Machine-learning estimates, not calculations

formula & space group & case & functional & result \\
\hline
4H-SiC & - & Br_Si-F_C complex & surrogate HSE06 & binding energy (positive if they attract) (between neutral defects) 3.42 eV \\
monoclinic HfO2 & - & single Be interstitial and a single W atom replacing Hf side by side & ML-estimated HSE06 & complex binding energy with E_F at the host's own trapped hole's level -0.66 eV \\
α-quartz SiO2 & P3221 & Br_O-Ge_Si pair & ML-HSE06 & neutral binding energy 1.23 eV \\
diamond cubic Si & Fd-3m & Pd substituting for Si immediately neighbouring a single P atom replacing Si & surrogate HSE06 & binding energy (positive if they attract) (P_Si(+1) + Pd_Si(0) → P_Si–Pd_Si(+1)) 0.54 eV \\
β-Ga2O3 & - & P_Ga substitution paired with a tin atom occupying a gallium site & surrogate HSE06 & binding energy (positive if they attract) (P_Ga(0) + Sn_Ga(+1) → P_Ga–Sn_Ga(+1)) 0.24 eV \\
monoclinic ZrO2 & - & Si on Zr's site next to Te on O's site & ML-HSE06 & binding energy of the pair in charge state 0 1.88 eV \\
θ-Al2O3 & - & I-on-O substitution paired with the Ga-on-Al substitution at nearest-neighbour distance & ML-estimated HSE06 & pair binding energy for a Fermi level at mid-gap 0.2 eV \\
2H-MoS2 & - & O on S's site next to interstitial O & ML-estimated HSE06 & binding energy (positive if they attract) (Fermi level at the valence band's top) 0.44 eV \\
wurtzite GaN & P63mc & As on N's site next to Y on Ga's site & estimated HSE06 & binding energy (positive if they attract) (As_N(+1) + Y_Ga(0) + h⁺ → As_N–Y_Ga(+2)) -0.04 eV \\
zinc-blende GaAs & F-43m & In occupying one Ga site and substitutional As on the Ga site side by side & ML-estimated HSE06 & binding energy (positive if they attract) (As_Ga(+2) + In_Ga(0) → As_Ga–In_Ga(+2)) 0.01 eV \\
HfZrO4 & Pc & Ta replacing a Zr atom beside In at a Zr site, an ordered alloy & estimated HSE06 & E_B (neutral) 4.27 eV \\
zinc-blende InP & - & Cu_In-Fe_In complex & ML-predicted HSE06 & E_B (neutral) 0.22 eV \\
beta-Si3N4 & - & Si_N-K_i complex & surrogate HSE06 & binding energy (positive if they attract) (Fermi level at mid-gap) 0.35 eV \\
hexagonal La2O3 & P-3m1 & C_La-I_O pair & ML-predicted HSE06 & pair binding energy (C_La(-5) + I_O(0) → C_La–I_O(-5)) 2.74 eV \\
wurtzite AlN & P63mc & Cl at an interstitial site next to an interstitial Cr atom & estimated HSE06 & binding energy (positive if they attract) (Cl_i(+1) + Cr_i(+1) → Cl_i–Cr_i(+2)) 0.14 eV \\